Output of a DFT surrogate for known or invented materials (not simulated directly).

With ML-r2SCAN with HSE06 band edges, we obtain for Eu on a CdTe(110) substrate (remark: this method failed a lab check) an n-type Schottky barrier height of -0.2 eV.
With ML-r2SCAN with HSE06 band edges, we obtain for Ti3Ir on a ZnSe(110) substrate (remark: this method failed a lab check) an n-type Schottky barrier height of 0.6 eV.
Calculations on TiCu on Si(111), with segregated Se with ML-r2SCAN with HSE06 band edges (remark: this method failed a lab check) yield an n-type Schottky barrier height of 0.3 eV.
Calculations on Mo8P5 on a Si(100) substrate with ML-r2SCAN with HSE06 band edges (remark: this method failed a lab check) yield an n-type Schottky barrier height of 0.5 eV.
Calculations on ScAg4 on a Si(110) substrate with ML-r2SCAN with HSE06 band edges (remark: this method failed a lab check) yield an n-type Schottky barrier height of 0.4 eV.
With ML-r2SCAN with HSE06 band edges, we obtain for α-FeSi2 on an α-Ga2O3(0001) substrate (remark: this method failed a lab check) an n-type Schottky barrier height of 0.3 eV.
With ML-r2SCAN with HSE06 band edges, we obtain for Ni3Si on an InGaAs2(001) substrate (remark: this method failed a lab check) an n-type Schottky barrier height of 0.0 eV.
With ML-r2SCAN with HSE06 band edges, we obtain for Y3Au2 on a H-terminated diamond(110) substrate (remark: this method failed a lab check) an n-type Schottky barrier height of 4.2 eV.
With ML-r2SCAN with HSE06 band edges, we obtain for V3Ir on a 4H-SiC(0001) substrate (remark: this method failed a lab check) an n-type Schottky barrier height of 1.1 eV.
Calculations on ZrB12 on β-Ga2O3(-201) with ML-r2SCAN with HSE06 band edges (remark: this method failed a lab check) yield an n-type Schottky barrier height of -0.2 eV.
With ML-r2SCAN with HSE06 band edges, we obtain for GdB2 on a CdTe(001) substrate (remark: this method failed a lab check; 4f levels left out) an n-type Schottky barrier height of 0.2 eV.
With ML-r2SCAN with HSE06 band edges, we obtain for TiNi on a Cd2SeTe(110) substrate (remark: this method failed a lab check) an n-type Schottky barrier height of -0.3 eV.